## Li8TaV7O24 (space group R3), Li on Ta's site, in the growth that favours it most
ML-r2SCAN with HSE06 band edges results
remark: further charges may be stable
ΔE_f(q = +1) with the Fermi energy at the VBM: 3.80 eV

## V₂CoRh₅ (space group #139)
ML-r2SCAN results
transverse elastic wave velocity v_t: 3.73 km/s

## F-43m BeTe(110) on Pn-3m Cu2O(110)
ML-r2SCAN+rVV10 results
shortest distance across the interface: 1.55 angstrom

## C₇H₈N₄Se (space group #4)
ML-r2SCAN+rVV10 shifted to the HSE06 gap results
predicted absorption onset relative to the band gap: 0.061 eV

## BaHf2Al4Cu3Pt (space group P21)
ML-r2SCAN results
transverse elastic wave velocity v_t: 2.54 km/s

## MgV2O5 (space group Cmcm)
ML-r2SCAN+U results
vibrational Helmholtz free energy at 50 K: 76.0 meV atom⁻¹

## Mg5NbMo4 (space group P4/mmm)
ML-r2SCAN results
imaginary part of the dielectric constant due to interband transitions at 2 eV: 25.7

## Ru₂ZnSi (space group #225)
ML-r2SCAN results
electronic density of states at the Fermi level N(E_F): 0.84 per eV per atom

## PH₈C₇ClO₃ (space group #146)
ML-r2SCAN+rVV10 shifted to the HSE06 gap results
photovoltaic efficiency limit of a 0.5 μm film from direct optical transitions: 0.0 %

## CaSi(BO3)2 (space group R-3c)
ML-r2SCAN results
mean atomic volume: 9.47 A^3/atom

## Ni₃Pt₄B₂ (space group #12)
ML-r2SCAN results
ρλ product along the best axis: 9.1 ×10⁻¹⁶ Ω m²

## Sr₅Al₂As₆ (space group #55)
ML-r2SCAN+rVV10 results
highest lattice vibrational frequency: 352 1/cm

## ZrCoGa₆ (space group #166)
ML-r2SCAN results
root-mean-square Fermi velocity: 6.04 ×10⁵ m/s

## Y2Sc2CrBi2S (space group P2/m)
ML-r2SCAN+rVV10 results
lowest plasmon frequency: 15.6 eV

## TlIr₂In₇ (space group #139)
ML-r2SCAN results
stiffness matrix element C13: 57 GPa

## SnSeS (space group #12)
ML-r2SCAN+rVV10 results
vibrational Helmholtz free energy at 1000 K: -397 meV atom⁻¹